A fitted model's guesses for real and hypothetical materials (not calculations)

BiIrO3 (Pnma) was studied in ML-r2SCAN+rVV10, where its predicted least direct gap equals 0.91 eV.
RbSrI3 (Pnma, #62) was studied in ML-r2SCAN+rVV10, where its predicted least direct gap equals 4.58 eV.